# Machine-learning estimates for possibly hypothetical materials (not first-principles results)

crystal  functional  remark  formation energy per atom [eV atom⁻¹]
amorphous Al65Sr23Y7Si5 oxide  ML-r²SCAN  a learned potential made the glass  -3.2
amorphous Si0.52Al0.26Ta0.22Ox  ML-r²SCAN  a learned potential made the glass  -3.0
amorphous Si0.58Y0.24Ta0.18Ox  ML-r²SCAN  a learned potential made the glass  -3.1
amorphous Sc–As–Se (22 at.% Sc, 13 at.% As and 65 at.% Se)  ML-r2SCAN+D3  a learned potential made the glass  -0.7